These calculated values have been blurred a little, so none is exact

With approximate HSE06, we obtain for the Ge_Ga-Ti_Ga pair in β-Ga2O3 a binding energy when E_F lies at the conduction band's bottom of 0.13 eV.

With approximate HSE06, we obtain for the Y_Hf-Zr_Hf pair in monoclinic HfO2 a binding energy (positive if they attract) (Y_Hf(-1) + Zr_Hf(0) → Y_Hf–Zr_Hf(-1)) of 0.1 eV.